Read every value below as a machine-learned estimate of what the stated method would give, not as a calculation or measurement. Some random noise has been added.

The ML-HSE06 data give the defect-pair binding energy (all species neutral, positive for attraction) for a single Br atom replacing O directly beside Na at an interstitial site in HfZrO4 (Pc) as 0.2 eV.
According to ML-HSE06, the neutral complex binding energy for a single As atom replacing Zn immediately neighbouring substitutional Ag on the Zn site in ZnO equals about 2.7 eV.
The ML-HSE06 value of the binding energy (cost of moving the two defects far apart, all species neutral) for the Sn-on-In substitution adjacent to an extra F atom between lattice sites in In2O3 (Ia-3) is 2.23 eV.
In the case of a defect pair in rhombohedral LaAlO3 with one Nb atom in place of a host Al atom next to the Si_O substitutional defect, the pair binding energy (energy of the isolated neutral defects minus that of the neutral pair) from ML-HSE06 is 3.75 eV.
Checked the ML-HSE06 defect-pair binding energy (all species neutral, positive for attraction) for an interstitial Ni atom with Ca at a site normally held by C as its nearest neighbour in diamond and got 6.7 eV.
Here the pair dissociation energy (energy needed to split the neutral pair into isolated neutral defects) for the O interstitial adjacent to Fe at a site normally held by Hf in HfO2 (P21/c) is given by ML-HSE06 as about 1.3 eV.
Next is monoclinic ZrO2 containing the Ga-on-Zr substitution and the Ni interstitial as nearest neighbours, where ML-HSE06 puts the pairing energy (isolated neutral defects minus neutral pair, positive if bound) at 4.91 eV.
According to ML-HSE06, the defect-pair binding energy for CdTe (F-43m) with the Be-on-Cd substitution sitting right next to an empty Te lattice site (remark: all defects neutral) equals 0.3 eV.
The ML-HSE06 value of the association energy (energy released on pairing, with all species neutral) for interstitial Cu next to an interstitial Zn atom in SiO2 is 0.18 eV.
The predicted defect-defect binding energy for an extra B atom between lattice sites and one Si atom in place of a host As atom in adjacent positions in the zinc-blende AlAs lattice (remark: all defects neutral), using ML-HSE06, is about 2.5 eV.
